Estimates, from a fitted model

For each compound: ML-estimated enthalpy of formation [eV/atom]; ML-estimated microhardness [gigapascals]; ML-estimated thermal conductivity [W/(m K)]
PO12: -0.26 1.59 2.0
Ca₂MgGe₂O₇: -2.73 5.2 2.4
Fe2Hf9Si8: -0.82 13.5 7.3
iron chromium oxide Fe₀.₃₇Cr₁.₆₃O₃: -2.24 15.6 9
V₂Te₃O₈: -1.66 4.15 2.1
Ca₄H₄IrO₈: -2.15 5.1 3.0
potassium molybdenum selenide K₂Mo₉Se₁₁: -0.71 2.56 1.6
scandium arsenide Sc₆As: -0.52 2.28 3.5
SI₄ [P31c, trigonal]: 0.07 0.60 0.79
iron(III) iodide: -0.30 0.91 1.1
nickel tungsten oxide NiW₆O₁₃ [R-3, rhombohedral]: -1.93 14.6 6.8
LaLi9Sb4: -0.79 2.64 2.0
Mg-Ni compound MgNi₃: -0.16 3.05 36
Ti4Fe2N: -0.73 9.8 5.3
praseodymium hafnium iodide PrHf₂I₁₁: -1.18 0.90 0.48
ScSn₂I₄Cl₃: -1.16 0.82 0.55
Zr-Zn-Ni compound ZrZnNi₆: -0.33 5.0 21
Br₄NRe: -0.25 1.26 1.4
SH₈N₈: 0.13 0.68 1.9
potassium bismuth oxide K₁.₅Bi₀.₅O₃: -1.22 1.84 1.4
KLa2TcB6O16: -2.76 6.1 2.7
Hf(WSe₄)₂: -0.54 2.16 1.4
thallium selenide TlSe₂: -0.20 0.64 0.61
hafnium monoxide [C2/m, monoclinic]: -2.81 15.5 10
Fe₃LaP₃As: -0.75 7.4 3.9
calcium nickel fluoride Ca₂Ni₇F₁₈: -2.68 3.52 3.3
lithium titanium selenide Li₂TiSe₃ [C2/c, monoclinic]: -1.33 1.57 1.0
cesium selenide: -1.32 0.401 0.78
Ca₃Tb₆Cd₃TeO₁₈: -2.99 6.9 1.7
Pt-Pd compound Pt₃Pd: -0.01 0.74 60
Tl₃Ge₂Cl₃O₁₆: -0.52 1.77 1.5
GeRu₇O₁₆: -1.20 15.6 9